Source of all values: a machine-learned model estimating the named method's output, not calculations or measurements. Some random noise has been added.

For the pair stabilization energy (energy saved by combining two neutral defects into a neutral complex) of W substituting for Si directly beside Cd occupying one Ge site in SiGe, estimated HSE06 yields 0.8 eV.
Density functional theory with estimated HSE06 puts the association energy (energy released on pairing, with all species neutral) for interstitial S as a nearest neighbour of one Ga atom in place of a host Si atom in Si at 0.8 eV.
The relaxed interfacial work of separation for an interface holding an amount of F equivalent to 3/4 ML between Cu(111) and B-ended CuAl2-type Mo2B(001) (remark: this method has passed no lab check, and failed one on pairs that react), according to estimated r2SCAN+rVV10, is 0.28 J/m².
The bulk-to-interface segregation energy that estimated r2SCAN assigns to the YPt2 (relaxed from COD 2310882)/Si(110) interface with an extra Co atom between lattice sites (remark: an idealized interface) is -1.7 eV.
At the estimated HSE06 level, the total complex binding energy (summed formation energies of the neutral constituents minus that of the neutral cluster) for a vacancy whose nearest neighbours include three Bi and one B in Ge (Fd-3m) is 4.96 eV.
Next is the Ir(111)/rutile-type OsO2(110) junction incorporating 5.0e14 atoms/cm² of B (remark: not checked against measurements), where estimated r2SCAN puts the relaxed work of separation (cost per unit area of detaching the film, with the impurity on the more favourable face) at 2.5 J/m².
Within estimated r2SCAN+rVV10, the relaxed work of separation (cost per unit area of detaching the film, with the impurity on the more favourable face) for TiN(001)/quartz-type SiO2(0001) with 10.7 atoms of N per square nanometre between film and substrate (remark: this method failed a lab check: a work of adhesion's change between two substrates) comes to 0.31 J/m².
Result for the Ag(111)/Pd2Si(11-21) (Fe2P structure) junction incorporating N at a dose of 7.5e14 cm^-2 (remark: not checked against measurements), estimated r2SCAN level, relaxed work of separation: 0.8 J/m2.
What does estimated HSE06 give for the binding energy (neutral pair relative to its separate neutral parts, positive if bound) of a single Sc atom replacing Ge in the first coordination shell of Ga at a site normally held by Ge in SiGe, ordered as zinc blende (the real alloy is random)? about 0.69 eV.
The short answer is that the estimated HSE06 complex binding energy (sum of the two neutral formation energies minus that of the neutral pair) for interstitial Ni directly beside Ru at a site normally held by Si in SiGe (F-43m) is 1.11 eV.
Question: For substitutional Al located at the Si(111)/Ti3Pt5 (relaxed from COD 1522192) boundary (remark: an idealized interface), what is the segregation energy (negative when the best interface site is more stable than a site inside the semiconductor) in estimated r2SCAN? Answer: -1.4 eV.
We consider the Sn(100)/WB(110) (α-MoB structure) interface with 8.9e14 atoms/cm² of H (remark: this method has passed no lab check, and failed one on pairs that react), for which the estimated r2SCAN+rVV10 relaxed separation work is 0.9 J/m2.
Estimated r2SCAN | an interface between RhO2 and Si(110) containing substitutional S on the Si site (remark: an idealized interface) | minimum segregation energy (interface minus semiconductor interior, at the most favourable site) | -3.92 eV
